Estimated by a model fitted to DFT

Compound; Symmetry; System; Theory; Remark; Result
4H-SiC; -; nearest-neighbor pair of Pt at a Si site and Cl in place of one C atom; ML-predicted HSE06; -; binding energy (positive if they attract) (Cl_C(0) + Pt_Si(-2) → Cl_C–Pt_Si(-2)) 3.14 eV
2H-WSe2; P63/mmc; O occupying one Se site in the first coordination shell of the Ga_W substitutional defect; ML-predicted HSE06; -; fixed-charge binding energy (q = 0) 0.26 eV
BeO; P63mc; migration of interstitial Ge, wurtzite, charge +2; ML-predicted HSE06; -; migration barrier 1.73 eV
HfZrO4; Pc; nearest-neighbor pair of lithium at a hafnium site and substitutional iodine on the oxygen sublattice, an ordered alloy; ML-estimated HSE06; shallow levels aren't counted; +3/+2 ionization level above the VBM 0.88 eV